Rough figures, taken from calculations and perturbed at random.

Entry for W migration by the vacancy mechanism in HfO2 (P21/c, monoclinic, on Hf's site, paired with a vacancy of Hf, charge -2) (remark: The r2SCAN search in the smaller supercell gave a path whose top lies 0.2 eV above this path's highest saddle in that same cell): approximate HSE06 Em along [0 0 1] = about 3.7 eV.
The approximate r²SCAN result for the migration barrier within the (0 0 1) plane of Geᵢ migration in hexagonal La₂O₃ (P-3m1, q = 0) (remark: The lowest form's or the saddle's largest moves, in the smaller cell and then in HSE06, add up to over 0.8 Å, so HSE06's value is less sure) is about 1.33 eV.
The approximate r²SCAN result for the Em along [0 0 1] of P migration by the interstitial mechanism in Si3N4 (P63/m, β-phase, charge +1) is 0.14 eV.
The table lists the approximate r²SCAN Em along [0 0 1] for Ruᵢ migration in corundum Al₂O₃ (R-3c, q = +2) (remark: At the highest saddle the closed shell isn't the lowest electronic state) as 5.0 eV.
As for Ptᵢ migration in hexagonal La₂O₃ (P-3m1, q = 0), the migration barrier within the (0 0 1) plane with approximate r²SCAN comes out at about 1.25 eV.
In the approximate r²SCAN description of Si migration by the vacancy mechanism in CaF2 (Fm-3m, fluorite-type, on Ca's site, paired with a vacancy of Ca, charge 0), the migration energy (Em) for three-dimensional transport is 1.70 eV.
The approximate HSE06 migration barrier within the (0 0 1) plane for Arᵢ migration in hexagonal BN (P6₃/mmc, q = 0) is about 0.33 eV.
The migration barrier within the (0 0 1) plane obtained with approximate HSE06 for migration of the Zn_Ga–V_Ga pair in GaN (q = -4) (remark: The guest and the vacancy have formal charges of one sign, so they may repel, and be kept together only by the definition) is about 2.2 eV.
According to approximate r²SCAN, the migration energy (Em) for three-dimensional transport for Sᵢ migration in TeZn (q = -2) equals about 1.07 eV.
Approximate r²SCAN | Clᵢ migration in tetragonal OSn (P4/nmm, q = -1) | migration barrier within the (0 0 1) plane | 0.46 eV
Note that the approximate HSE06 migration energy (Em) for three-dimensional transport for Sᵢ migration in bixbyite O₃Y₂ (Ia-3, q = +2) is about 2.01 eV.
